Approximate values from a learned model for known or invented materials (not simulated directly)

With ML-r2SCAN+rVV10, we obtain for monoclinic bismuth vanadate (11-1) with a rhombohedral arsenic(0001) overlayer (remark: this method failed a lab check) a separation work of 0.30 J m-2.
With ML-r2SCAN+rVV10, we obtain for orthorhombic distrontium silicide (100) with a L12 CuAu3(111) overlayer, lattice match 2 (remark: this method failed a lab check) a separation work of 1.62 J m-2.
Calculations on tetragonal Sr2ZnN2(001) with a cubic HfRu(100) overlayer with ML-r2SCAN+rVV10 (remark: this method failed a lab check) yield a separation work of 2.10 J m-2.
With ML-r2SCAN+rVV10, we obtain for cubic cesium hexachloroplumbate(IV) (110) with an orthorhombic silver metasilicate (001) overlayer (remark: this method failed a lab check) a separation work of 0.65 J m-2.
With ML-r2SCAN+rVV10, we obtain for Fm-3m Co(110) on Fm-3m K2Te(110) (remark: this method failed a lab check) a separation work of 1.07 J m-2.
Calculations on monoclinic bismuth vanadate (010) with a hexagonal titanium diboride (0001) overlayer with ML-r2SCAN+rVV10 (remark: this method failed a lab check) yield a separation work of 3.81 J m-2.
Calculations on cubic strontium titanate (100) with a cubic magnesium selenide (100) overlayer with ML-r2SCAN+rVV10 (remark: this method failed a lab check) yield a separation work of 0.97 J m-2.
Calculations on cubic germanium telluride (111) with a hexagonal molybdenum monocarbide (11-20) overlayer with ML-r2SCAN+rVV10 (remark: this method failed a lab check) yield a separation work of 2.22 J m-2.